an ML model of the study of a defect (r2SCAN, against HSE06's band edges, with one trapped carrier's self-interaction removed) predicts that Cl on Te's site in Ba3Te2O9 [P63/mmc] (remark: further charges may be stable) has a defect formation energy E_f (E_F at midgap, most favorable chemical potentials) of 4.10 eV.
ML-r2SCAN meta-GGA predicts that PrTa3O9 [P2_1/m, No. 11] has a hole effective mass m_h* of 3.4 m0.
ML-r2SCAN meta-GGA predicts that titanium containing dissolved selenium at 550 kelvin has a Gibbs free energy of grain boundary segregation of -0.59 eV.
ML-r2SCAN+rVV10 with HSE06 band edges predicts that Tl(0001)/YF3(111) (β-YF3 type) has an electron injection barrier of 3.65 eV.
ML-r2SCAN+rVV10 gives amorphous Ge19Te59S22 (remark: a learned potential made the glass) a mass density (ρ) of 4.81 g/cm³.
ML-r2SCAN+rVV10 on a learned potential's paths predicts that Se migration by the interstitial mechanism in Zn2CdTeSe2 [Cmc21] (path: the easiest) has a migration energy of 0.41 eV.
ML-r2SCAN meta-GGA predicts that InCr2GeN [P4/mbm, No. 127] has a plasma energy ħω_p of 2.88 eV.
ML-HSE06 hybrid DFT predicts that a neutral oxygen vacancy defect in Bi3YO6 [Ia-3, No. 206] (under oxygen-rich conditions) has an E_form of 3.38 eV.